Surrogate-model predictions

monoclinic zirconium dioxide, indium on the zirconium site complexed with yttrium on the zirconium site
functional: ML-DFT-HSE06
binding energy of the complex for neutral defects (energy cost of separating the pair): 1.16 eV

4H-SiC (P63mc), O on C's site next to Se on C's site
functional: ML-predicted DFT-HSE06
binding energy of the complex for neutral defects (energy cost of separating the pair): 1.06 eV

beta-gallium(III) oxide, molybdenum on the gallium site complexed with niobium on the gallium site
functional: ML-DFT-HSE06
binding energy of the complex for (Mo_{Ga}-Nb_{Ga})[2+] from Mo_{Ga}[1+] + Nb_{Ga}[1+] (energy cost of separating the pair): -0.17 eV

α-gallium(III) nitride, oxygen on the nitrogen site complexed with an interstitial copper atom
functional: ML-DFT-HSE06
binding energy of the complex for neutral defects (energy cost of separating the pair): 1.18 eV

diamond cubic Si (Fd-3m), Se on Si's site next to interstitial Cu
functional: surrogate DFT-HSE06
binding energy of the complex for neutral defects (energy cost of separating the pair): 0.78 eV

zinc-blende ZnSe, antimony on the zinc site complexed with a selenium vacancy
functional: surrogate DFT-HSE06
binding energy of the complex for (Sb_{Zn}-V_{Se})[1+] from Sb_{Zn}[1+] + V_{Se}[0] (energy cost of separating the pair): 1.12 eV

alpha-aluminum oxide, carbon on the oxygen site complexed with an interstitial copper atom
functional: surrogate DFT-HSE06
binding energy of the complex for E_F at the CBM (energy cost of separating the pair): 0.75 eV

o-hafnia (#29), molybdenum on the hafnium site complexed with a hafnium vacancy
functional: surrogate DFT-HSE06
binding energy of the complex for (Mo_{Hf}-V_{Hf})[1+] from Mo_{Hf}[2+] + V_{Hf}[1-] (energy cost of separating the pair): 0.78 eV

wurtzite AlN (P63mc), O on N's site next to interstitial Co
functional: surrogate DFT-HSE06
binding energy of the complex for (O_{N}-Coᵢ)[1-] from O_{N}[1-] + Coᵢ[0] (energy cost of separating the pair): 1.2 eV

diamond-cubic Ge (Fd-3m), Cl on Ge's site next to interstitial Li
functional: surrogate DFT-HSE06
binding energy of the complex for (Cl_{Ge}-Liᵢ)[1+] from Cl_{Ge}[0] + Liᵢ[1+] (energy cost of separating the pair): 0.65 eV

HZO (#7), oxygen vacancy complexed with an interstitial copper atom, an ordered alloy
functional: ML-estimated DFT-HSE06
binding energy of the complex for neutral defects (energy cost of separating the pair): 1.53 eV

zinc-blende GaAs (F-43m), Hf on Ga's site next to interstitial Cl
functional: estimated DFT-HSE06
binding energy of the complex for neutral defects (energy cost of separating the pair): 1.32 eV